These notes report only estimates from a machine-learned model of what the named methods would give, not calculations or measurements. Some random noise has been added.

With surrogate HSE06, the interstitial binding energy (relative to the existing neutral cluster and a distant neutral interstitial, positive if bound) for a dopant-vacancy complex of composition P2V in germanium with an interstitial Na atom attached is about 2.2 eV.
Question: For interstitial Ru trapped by a vacant site bordered by one Mg in substitutional positions in Ge (Fd-3m) (remark: all defects neutral), what is the stepwise interstitial binding energy in surrogate HSE06? Answer: about 2.51 eV.
Within the surrogate HSE06 approximation, the pairwise binding energy for a defect pair in silicon with one C atom in an interstitial position next to Ru occupying one Si site (remark: all defects neutral) takes the value about 1.4 eV.
Density functional theory with surrogate HSE06 puts the pair stabilization energy (energy saved by combining two neutral defects into a neutral complex) for a single Al interstitial adjacent to vanadium on the Si sublattice in SiGe, ordered as zinc blende (the real alloy is random) at 1.5 eV.
The short answer is that the surrogate HSE06 interstitial-to-cluster binding energy for an interstitial Na atom bound to a monovacancy with three Bi substituted in its first shell in Si (remark: all defects neutral) is 1.0 eV.
The surrogate HSE06 functional places the defect-pair binding energy for Zn substituting for Si directly beside Ga substituting for Si in SiGe, ordered as zinc blende (the real alloy is random) (remark: all defects neutral) at 0.78 eV.
Our surrogate HSE06 estimate of the pair dissociation energy (energy needed to split the neutral pair into isolated neutral defects) for the C interstitial directly beside one Zn atom in place of a host Ge atom in germanium is 1.2 eV.
Entry for SiGe, ordered as zinc blende (the real alloy is random) with In substituting for Si sitting right next to an interstitial B atom: surrogate HSE06 pair dissociation energy (energy needed to split the neutral pair into isolated neutral defects) = 1.22 eV.
Surrogate HSE06 binding energy (energy released when two neutral defects form a neutral pair) for the nearest-neighbour pair of Na substituting for Ge and the Sc interstitial in SiGe: about 3.1 eV.
The surrogate HSE06 data give the binding energy (neutral pair relative to its separate neutral parts, positive if bound) for the nearest-neighbour pair of a single Fe interstitial and As occupying one Ge site in SiGe, ordered as zinc blende (the real alloy is random) as 0.2 eV.
Density functional theory with surrogate HSE06 puts the binding energy (separated minus paired, all defects neutral) for a pair of adjacent defects in germanium comprising B occupying one Ge site and a single Cu interstitial at about 0.7 eV.
The short answer is that the surrogate HSE06 pairing energy (isolated neutral defects minus neutral pair, positive if bound) for the Cl_i defect and the Sr_Ge substitutional defect in adjacent positions in the Ge (Fd-3m) lattice is about 2.1 eV.
For the defect-pair binding energy of Nb substituting for Ge immediately neighbouring Au at an interstitial site in SiGe (remark: all defects neutral), surrogate HSE06 yields about 3.3 eV.
Our surrogate HSE06 estimate of the incremental interstitial binding energy for the W_i defect bound to a vacancy decorated with three Ge on adjacent substitutional sites in silicon (remark: all defects neutral) is 2.98 eV.
For the binding energy (drop in energy from two distant neutral defects to one neutral pair) for SiGe (F-43m) with the Zn-on-Ge substitution sitting right next to an extra Pd atom between lattice sites, the surrogate HSE06 value is 1.9 eV.
[surrogate HSE06] The pair dissociation energy (energy needed to split the neutral pair into isolated neutral defects) for a complex of an interstitial N atom and Ca at a site normally held by Ge at nearest-neighbour separation in germanium is 1.7 eV.
For the La-on-Ge substitution and interstitial Hf on neighbouring sites in SiGe, the neutral binding energy (referenced to the two isolated neutral defects, positive if pairing is favoured) at the surrogate HSE06 level of theory is 2.4 eV.
